Estimated by a model fitted to DFT

{"compound": "hexagonal silicon carbide (SiC)", "space_group": "P63mc", "system": "migration of the Ta interstitial, 4H, 3+ charge state", "method": "ML-HSE06 hybrid DFT", "migration barrier [eV]": 2.29}
{"compound": "monoclinic zirconium dioxide (ZrO2)", "space_group": "P21/c", "system": "migration of the Na interstitial, monoclinic, 1+ charge state", "method": "ML-estimated r2SCAN meta-GGA", "migration barrier [eV]": 2.34}
{"compound": "ZnO", "space_group": "P63mc", "system": "Mo migration by the interstitial mechanism, wurtzite, charge +1", "method": "ML-r2SCAN meta-GGA", "migration barrier [eV]": 0.9}
{"compound": "cubic zinc selenide (ZnSe)", "space_group": "F-43m", "system": "migration of the Au interstitial, zinc-blende, 1+ charge state", "method": "surrogate r2SCAN meta-GGA", "migration barrier [eV]": 0.45}
{"compound": "In2O3", "space_group": "Ia-3", "system": "Te migration by the interstitial mechanism, bixbyite, charge +6", "method": "ML-estimated r2SCAN meta-GGA", "migration barrier [eV]": 2.24}
{"compound": "cubic calcium fluoride (CaF2)", "space_group": "Fm-3m", "system": "F-vacancy-assisted migration of F-site Br, fluorite-type, 1+ charge state", "method": "ML-estimated HSE06 hybrid DFT", "migration barrier [eV]": 2.1}
{"compound": "cubic gallium phosphide (GaP)", "space_group": "F-43m", "system": "P-vacancy-assisted migration of P-site As, zinc-blende, 3+ charge state", "method": "ML-estimated HSE06 hybrid DFT", "migration barrier [eV]": 2.44}
{"compound": "GeO2", "space_group": "P3121", "system": "N migration by the interstitial mechanism, α-quartz, charge +1", "method": "ML-estimated r2SCAN meta-GGA", "migration barrier [eV]": 1.38}
{"compound": "HfO2", "space_group": "Pca21", "system": "C migration by the interstitial mechanism, polar orthorhombic, charge 0", "method": "ML-HSE06 hybrid DFT", "migration barrier [eV]": 1.68}
{"compound": "Sc2O3", "space_group": "Ia-3", "system": "Ca migration by the interstitial mechanism, bixbyite, charge +2", "method": "estimated HSE06 hybrid DFT", "migration barrier [eV]": 1.84}
{"compound": "rhombohedral yttrium oxyfluoride (YOF)", "space_group": "R-3m", "system": "migration of the Cr interstitial, rhombohedral, 1+ charge state", "method": "ML-estimated HSE06 hybrid DFT", "migration barrier [eV]": 1.97}
{"compound": "cubic germanium (Ge)", "space_group": "Fd-3m", "system": "migration of the Mn interstitial, diamond-cubic, 2+ charge state", "method": "ML-predicted r2SCAN meta-GGA", "migration barrier [eV]": 0.5}
{"compound": "cubic yttria (Y2O3)", "space_group": "Ia-3", "system": "migration of the Na interstitial, bixbyite, 1+ charge state", "method": "estimated HSE06 hybrid DFT", "migration barrier [eV]": 1.33}
{"compound": "rhombohedral lithium tantalate (LiTaO3)", "space_group": "R3c", "system": "O-vacancy-assisted migration of O-site S, rhombohedral, neutral charge state", "method": "ML-r2SCAN meta-GGA", "migration barrier [eV]": 3.44}
{"compound": "tetragonal tin monoxide (SnO)", "space_group": "P4/nmm", "system": "migration of the Mg interstitial, tetragonal, 2+ charge state", "method": "surrogate HSE06 hybrid DFT", "migration barrier [eV]": 0.63}
{"compound": "Y3Al5O12", "space_group": "Ia-3d", "system": "Fe migration by the interstitial mechanism, garnet, charge +1", "method": "ML-predicted HSE06 hybrid DFT", "migration barrier [eV]": 0.53}